Estimates for ideal, clean interfaces

With surrogate r2SCAN+rVV10, we obtain for a film of Ta₅B₆ (010) on manganese sulfide (100) (remark: this method failed a lab check: work of separation) a work of separation per unit area of 1.66 J m⁻².
Calculations on a film of Ta₅B₆ (010) on palladium (110) with surrogate r2SCAN+rVV10 yield a work of separation per unit area of 5.17 J m⁻².